- monolayer SnS2 contacted by Ru(11-20): ML-r²SCAN+rVV10 with HSE06 band edges (remark: this method failed a lab check) electron barrier 0.73 eV
- monolayer BiOBr on CuZn(110): ML-r²SCAN+rVV10 with HSE06 band edges (remark: this method failed a lab check) electron barrier -0.25 eV